Every entry in this file is a machine-learned estimate of what the listed functional would return, not a calculated or measured result. Some random noise has been added.

The surrogate HSE06 prediction for the E_bind (neutral pair from neutral constituents, positive means attraction) of an Au-on-Si substitution neighboring a Pd-on-Si substitution in zinc-blende Si₀.₅Ge₀.₅ (an ordered alloy) is about 0.8 eV.
When a pair made of an interstitial boron atom and a substitutional indium impurity in diamond cubic Si is treated with surrogate HSE06, the binding energy (positive if they attract) (between neutral defects) is 2.0 eV.
Surrogate HSE06 binding energy of the complex for neutral defects (positive if bound) for a Zn atom occupying a Ge lattice site paired with a Cu atom occupying a Ge lattice site in zincblende Si0.5Ge0.5 (atomically ordered alloy): 0.68 eV.
The interstitial detachment energy (cost of moving the added interstitial far from the cluster, all species neutral) for a complex of one vacancy and two Sb on adjoining lattice sites in Si-I with vanadium at an interstitial site attached, according to surrogate HSE06, is 2.8 eV.
For a complex of a substitutional Au dopant and a substitutional Bi dopant in diamond cubic silicon, the pairing energy (neutral pair from neutral constituents, positive if bound) at the surrogate HSE06 level of theory is 1.62 eV.
The predicted binding energy (positive if they attract) (between neutral defects) for the Ti_i-Ag_i complex in diamond-cubic germanium (Fd-3m), using surrogate HSE06, is 0.72 eV.
For the binding energy (positive if they attract) (between neutral defects) of a Sc_Si-Co_i pair in diamond cubic Si, surrogate HSE06 yields about 1.5 eV.
The pairing energy for neutral defects (> 0 is attractive) that surrogate HSE06 assigns to the C_{Si}–S_{i} center in zinc-blende SiGe (F-43m, ordered alloy phase) is 1.03 eV.
Going by surrogate HSE06, the interstitial trapping energy for the defect in Ge made by adding an interstitial platinum atom to the vacancy-centred Zn3V cluster (remark: all defects neutral) should be 2.9 eV.
We report the surrogate HSE06 total binding energy (fully separated minus clustered, neutral charge states throughout) for the Ge3SnV cluster in diamond cubic silicon as about 2.5 eV.
In the case of a complex of a missing germanium atom and an oxygen substitutional on silicon (VGe–OSi) in zincblende Si0.5Ge0.5 (alloy in an ordered configuration), the E_bind (neutral pair from neutral constituents, positive = bound) from surrogate HSE06 is 1.6 eV.
Entry for the dopant-decorated vacancy BC3V in Si-I: surrogate HSE06 full dissociation energy (cost of separating the cluster into a vacancy and individual dopants, all neutral) = 1.9 eV.
For the binding energy (positive means attraction) for neutral defects for a defect pair of a beryllium substitutional on germanium and a vanadium substitutional on germanium in zinc-blende Si0.5Ge0.5 (F-43m, cubic, an ordered alloy), the surrogate HSE06 value is 0.9 eV.
The entry for the Zn$_{i}$–C$_{i}$ center in α-Ge records the surrogate HSE06 binding energy (positive if they attract) (between neutral defects) as 1.66 eV.
Our surrogate HSE06 estimate of the total cluster binding energy for the Zn3InV cluster in diamond cubic Si (Fd-3m) (remark: all defects neutral) is 6.65 eV.
This section concerns a complex of Mg on the Si site and Nb at an interstitial site in zinc blende Si0.5Ge0.5 (ordered alloy structure), whose binding energy E_b (positive means attraction) for neutral defects in surrogate HSE06 is about 1.7 eV.
Going by surrogate HSE06, the pairing energy (neutral defects, positive = bound) for the molybdenum–molybdenum complex (Mo_Si–Mo_Si) in diamond cubic silicon (Fd-3m, #227) should be 1.6 eV.
In the case of a substitutional B atom complexed with a substitutional Be atom in Ge, the E_bind (positive means attraction) for neutral defects from surrogate HSE06 is -0.7 eV.
